Learned estimates of DFT results (not calculations):

Calculations on BaZr2Sc10Al2Ni8 (P4/mmm, #123) with ML-DFT-r2SCAN yield a reflectance trough wavelength of 513 nm.